# A fitted model's guesses for known or invented materials

ML-r²SCAN+rVV10 predicts that Pm-3m ScPd3(100) on Fm-3m KF(100) (remark: this method failed a lab check) has a work of separation of 0.68 J/m².
ML-r²SCAN+rVV10 gives Fd-3m ScNi2(110) on Im-3m Ta(110) (remark: this method failed a lab check) a work of separation of 4.55 J/m².
ML-r²SCAN+rVV10 gives the tetragonal ZnSiAs$_{2}$ (100)/cubic ScPt$_{3}$ (111) interface (remark: this method failed a lab check) a work of separation of 2.48 J/m².
ML-r²SCAN+rVV10 predicts that the tetragonal YSi$_{2}$ (001)/β-ZrMo$_{2}$O$_{8}$ (001) interface (remark: this method failed a lab check) has a work of separation of 1.25 J/m².